Estimates, from a fitted model

For each compound: ML-estimated thermal conductivity [W/(m K)]; ML-estimated formation enthalpy [eV/atom]; ML-estimated bulk modulus [GPa]; ML-estimated Debye characteristic temperature [K]; ML-estimated shear modulus [GPa]
Zr3Mg4S10: 1.94, -1.74, 62, 349, 32.1
RbAgSe: 0.88, -0.79, 28, 176, 14.4
Bi1.51Sb0.49Te3: 1.19, -0.15, 37, 161, 19.2
Ba2La3Tb3Ag4O13: 1.34, -2.77, 90, 291, 42.0
Zr2.29Sn1.71: 8.6, -0.73, 110, 314, 66
LiNa5O3: 4.88, -1.55, 56, 528, 33.9
KNdTi2O6: 2.39, -3.33, 150, 550, 91
MgGe0.99Si0.01O3: 9.9, -2.54, 190, 711, 109